Properties predicted by machine learning for known or invented materials (not simulated directly).

## Sc<sub>3</sub>AuAl<sub>3</sub>Ge<sub>2</sub> (P-62m)
ML-r²SCAN results
shear modulus of elasticity: 53 GPa

## orthorhombic lead chloride (101)/tetragonal tin dioxide (101) interface
ML-r²SCAN+rVV10 with HSE06 band edges results
E<sub>v</sub>(PbCl<sub>2</sub>) - E<sub>v</sub>(SnO<sub>2</sub>): 0.55 eV

## Zn<sub>3</sub>Ga<sub>2</sub>Sn<sub>3</sub>I<sub>6</sub>Br<sub>12</sub> (C2/m)
ML-r²SCAN+rVV10 results
bulk modulus B<sub>0</sub>: 11.8 GPa

## Hf<sub>2</sub>Ga<sub>3</sub> in contact with β-Ga<sub>2</sub>O<sub>3</sub>(100)
ML-r²SCAN results
areal energy density of the interface: -0.70 J/m^2

## Ti<sub>3</sub>Mn<sub>4</sub>Al (Im-3m)
ML-r²SCAN results
heat of formation: -0.20 eV per atom

## Al<sub>0.625</sub>Ga<sub>0.375</sub>As/Si<sub>0.875</sub>Ge<sub>0.125</sub> interface grown on Si<sub>0.6875</sub>Ge<sub>0.3125</sub>(001)
ML-HSE06 with spin–orbit coupling results
remark: this method failed a lab check
E<sub>c</sub>(Si<sub>0.875</sub>Ge<sub>0.125</sub>) - E<sub>c</sub>(Al<sub>0.625</sub>Ga<sub>0.375</sub>As): -0.43 eV

## MnFeRhSi (P4<sub>2</sub>/mmc)
ML-r²SCAN results
free-carrier plasma frequency: 3.03 eV

## Li<sub>3</sub>Co<sub>6</sub>Si<sub>2</sub>SnAs<sub>2</sub> (001) (P4mm)
ML-r²SCAN+rVV10 results
electron work function: 3.20 eV

## Na5O7 (C2/m)
ML-r²SCAN results
heat of formation: -0.97 eV per atom

## amorphous SiO<sub>2</sub>/HfO<sub>2</sub> with a mixed-oxide dipole layer (75% Mo, 25% Sn)
ML-r²SCAN results
remark: a learned potential made the glass; this method failed a lab check; the HfO2 is largely crystalline
V<sub>th</sub> shift: -0.230 V

## orthorhombic Ba<sub>2</sub>PdF<sub>6</sub>(100)/hexagonal MgMoN<sub>2</sub>(10-12) interface
ML-r²SCAN+rVV10 with HSE06 band edges results
E<sub>v</sub>(Ba<sub>2</sub>PdF<sub>6</sub>) - E<sub>v</sub>(MgMoN<sub>2</sub>): -2.91 eV

## glassy SiSrO<sub>x</sub>N<sub>y</sub> (Si:Sr = 87:13, O:N = 88:12)
ML-r²SCAN results
remark: a learned potential made the glass
low-frequency dielectric constant: 5.76

## hexagonal ruthenium(0001) contact to tetragonal BST50(110) [perovskite (100)]
ML-r²SCAN+rVV10 with HSE06 band edges results
remark: this method failed a lab check
Schottky barrier height for electrons: 0.38 eV

## LiTi<sub>2</sub>Nb<sub>4</sub>S<sub>12</sub> (P4/mmm)
ML-r²SCAN results
predicted VBM–CBM gap: 0.00 eV

## interface between tantalum(110) and TaN-terminated ε-TaN-type tantalum nitride (0001)
ML-r²SCAN+rVV10 results
remark: this method failed a lab check
ideal work of separation: 4.68 J/m^2

## BeS (F-43m), Ga on the Be site, at the chemical potential limit most favorable to the defect
ML-r²SCAN with HSE06 band edges results
remark: further charges may be stable
formation energy ΔE<sub>f</sub> with the Fermi level at the center of the bandgap: 0.40 eV